Surrogate-model predictions

{"compound": "orthorhombic Si2N2O", "system": "N-vacancy-assisted migration of N-site As, +3 charge state", "method": "ML-predicted DFT-HSE06", "migration barrier [eV]": 3.75}
{"compound": "rhombohedral YOF", "system": "As diffusing interstitially, +1 charge state", "method": "ML-DFT-HSE06", "migration barrier [eV]": 1.43}
{"compound": "rhombohedral LaAlO3", "system": "Nb diffusing interstitially, +2 charge state", "method": "surrogate DFT-r2SCAN", "migration barrier [eV]": 2.03}
{"compound": "CdTe", "space_group": "F-43m", "system": "In migration by the interstitial mechanism, zinc-blende, charge +1", "method": "ML-DFT-r2SCAN", "migration barrier [eV]": 0.88}